These calculated values have been blurred a little, so none is exact

Crystal; Case; Functional; Complex binding energy for (V_C–V_C) (q = -1) from V_C (q = -1) + V_C (q = 0) (positive means attraction) [eV]
4H-carborundum; C-site vacancy complexed with a C-site vacancy; approximate DFT-HSE06; 1.64